ML estimates for real and hypothetical materials (not simulated directly)

- Ho2Ni2Pb (Cmmm, orthorhombic): ML-DFT (r2SCAN) bulk modulus under hydrostatic loading 85 GPa